These calculated values have been blurred a little, so none is exact

{"formula": "rutile (titania)", "case": "defect pair of an O vacancy and the H interstitial", "xc": "approximate hybrid DFT (HSE06)", "remark": "sensitive to the host's soft mode; the atom fills the vacancy", "pair binding energy (> 0 is attractive) for V(O) (q = 0) + Hᵢ (q = 0) ⇌ (V(O)-Hᵢ) (q = 0) [eV]": 0.62}
{"formula": "α-quartz silicon dioxide", "case": "defect pair of Si-site Sn and interstitial O", "xc": "approximate hybrid DFT (HSE06)", "pair binding energy (> 0 is attractive) for Sn(Si) (q = 0) + Oᵢ (q = -2) ⇌ (Sn(Si)-Oᵢ) (q = -2) [eV]": 1.16}
{"formula": "cubic zinc telluride", "case": "defect pair of a Zn vacancy and the H interstitial", "xc": "approximate hybrid DFT (HSE06)", "pair binding energy (> 0 is attractive) for Fermi level in the middle of the gap [eV]": 1.65}
{"formula": "hexagonal La2O3", "sg": "P-3m1", "case": "Zr on La's site next to a vacancy of La", "xc": "approximate hybrid DFT (HSE06)", "remark": "the host may rearrange around Zr_La–v_La(+1); the host may rearrange around v_La(0)", "pair binding energy (> 0 is attractive) for Zr(La) (q = +1) + V(La) (q = 0) ⇌ (Zr(La)-V(La)) (q = +1) [eV]": 0.71}
{"formula": "diamond-cubic Ge", "sg": "Fd-3m", "case": "Al on Ge's site next to N on Ge's site", "xc": "approximate hybrid DFT (HSE06)", "pair binding energy (> 0 is attractive) for neutral pair from neutral constituents [eV]": 1.57}
{"formula": "zircon (ZrSiO₄)", "case": "defect pair of O-site N and an O vacancy", "xc": "approximate hybrid DFT (HSE06)", "pair binding energy (> 0 is attractive) for Fermi level at the host's own trapped electron's level [eV]": -0.62}
{"formula": "monoclinic ZrO2", "sg": "P21/c", "case": "Ge on Zr's site next to Ta on Zr's site", "xc": "approximate hybrid DFT (HSE06)", "pair binding energy (> 0 is attractive) for Fermi level at the host's own trapped hole's level [eV]": -0.39}
{"formula": "m-hafnia", "case": "defect pair of Hf-site Al and Hf-site Sn", "xc": "approximate hybrid DFT (HSE06)", "remark": "the host may rearrange around Al_Hf–Sn_Hf(+1); the host may rearrange around Al_Hf(+1)", "pair binding energy (> 0 is attractive) for Al(Hf) (q = +1) + Sn(Hf) (q = 0) ⇌ (Al(Hf)-Sn(Hf)) (q = +1) [eV]": 0.21}
{"formula": "zinc blende gallium(III) arsenide", "case": "defect pair of Ga-site Sn and Ga-site Zn", "xc": "approximate hybrid DFT (HSE06)", "pair binding energy (> 0 is attractive) for neutral pair from neutral constituents [eV]": 1.3}
{"formula": "hexagonal gallium(III) nitride", "case": "defect pair of N-site C and a Ga vacancy", "xc": "approximate hybrid DFT (HSE06)", "remark": "C_N–v_Ga(0) can rearrange into a lower defect; C_N–v_Ga can rearrange into a lower defect", "pair binding energy (> 0 is attractive) for C(N) (q = 0) + V(Ga) (q = 0) ⇌ (C(N)-V(Ga)) (q = 0) [eV]": 2.79}
{"formula": "wurtzite AlN", "sg": "P63mc", "case": "Zn on Al's site next to a vacancy of Al", "xc": "approximate hybrid DFT (HSE06)", "remark": "Zn_Al–v_Al can rearrange into a lower defect; v_Al can rearrange into a lower defect", "pair binding energy (> 0 is attractive) for neutral pair from neutral constituents [eV]": 0.8}
{"formula": "tetragonal SrTiO3", "sg": "I4/mcm", "case": "Sc on Ti's site next to a vacancy of O", "xc": "approximate hybrid DFT (HSE06)", "remark": "sensitive to the host's soft mode; the perfect host can distort, which the reference lacks", "pair binding energy (> 0 is attractive) for Fermi level at the conduction band minimum [eV]": 0.13}
{"formula": "diamond cubic silicon", "sg": "Fd3̄m", "case": "defect pair of substitutional Sb and substitutional Se", "xc": "approximate hybrid DFT (HSE06)", "pair binding energy (> 0 is attractive) for Sb(Si) (q = +1) + Se(Si) (q = 0) + e⁻ ⇌ (Sb(Si)-Se(Si)) (q = 0) [eV]": 1.1}
{"formula": "HZO (HfZrO₄)", "sg": "Pc", "case": "defect pair of Zr-site La and Hf-site Ti, ordered alloy", "xc": "approximate hybrid DFT (HSE06)", "pair binding energy (> 0 is attractive) for La(Zr) (q = -1) + Ti(Hf) (q = 0) ⇌ (La(Zr)-Ti(Hf)) (q = -1) [eV]": 0.02}
{"formula": "disilicon dinitride oxide (Si₂N₂O)", "sg": "Cmc2₁", "case": "defect pair of Si-site B and the H interstitial", "xc": "approximate hybrid DFT (HSE06)", "pair binding energy (> 0 is attractive) for B(Si) (q = -1) + Hᵢ (q = +1) ⇌ (B(Si)-Hᵢ) (q = 0) [eV]": 1.47}
{"formula": "α-SnO", "sg": "P4/nmm", "case": "F on O's site next to K on Sn's site", "xc": "approximate hybrid DFT (HSE06)", "pair binding energy (> 0 is attractive) for neutral pair from neutral constituents [eV]": 1.6}